Surrogate-model predictions

* monoclinic HfO2, F in place of one O atom next to a Co atom at an interstitial site: ML-predicted HSE06 binding energy evaluated at mid-gap -0.14 eV
* wurtzite BeO, mobile interstitial Sb with charge +1: estimated r2SCAN energy barrier for diffusion (excluding formation) 1.54 eV
* β-Ga2O3, Ti on Ga's site next to interstitial Cu: estimated HSE06 stabilization energy of the pair in Ti_Ga(+1) + Cu_i(+2) → Ti_Ga–Cu_i(+3) -0.76 eV
* HfZrO4 (Pc), Ge on Zr's site next to In on Zr's site, an ordered alloy: estimated HSE06 binding energy for Ge_Zr(+1) + In_Zr(-1) → Ge_Zr–In_Zr(0) 0.36 eV
* w-AlN, Hf at an Al site paired with a Ta_Al substitution: ML-estimated HSE06 (remark: shallow levels aren't counted) E(+3/+2) − E_VBM 2.77 eV
* tetragonal SrTiO3, Ca at a Ti site paired with a Ge atom occupying a Ti site: ML-HSE06 binding energy evaluated at the conduction band's bottom -0.05 eV
* zinc-blende AlAs, Sr substituting for Al and Be substituting for Al side by side: surrogate HSE06 binding energy for Be_Al(-1) + Sr_Al(-1) → Be_Al–Sr_Al(-2) -0.1 eV
* zinc-blende InP, fluorine atom occupying a phosphorus site paired with an In_i interstitial: estimated HSE06 binding energy of the pair in charge state 0 1.49 eV
* orthorhombic Si2N2O, single Cr interstitial and Li on the Si sublattice side by side: estimated HSE06 (remark: shallow levels aren't counted) transition level for 0/-1 relative to the VBM 2.2 eV
* zircon-type ZrSiO4, Ga_Zr-Y_Si pair: ML-predicted HSE06 (remark: shallow levels aren't counted) energy of the 0/-1 transition above the valence band top 1.14 eV
* α-Al2O3, one Sn atom in place of a host Al atom with Ta substituting for Al as its nearest neighbour: surrogate HSE06 charge-conserving binding energy for Sn_Al(+1) + Ta_Al(+1) → Sn_Al–Ta_Al(+2) -0.3 eV
* wurtzite GaN, nearest-neighbor pair of a Li_i interstitial and a V_Ga vacancy: surrogate HSE06 (remark: shallow levels aren't counted) position of the 0/-1 level above the VBM 1.05 eV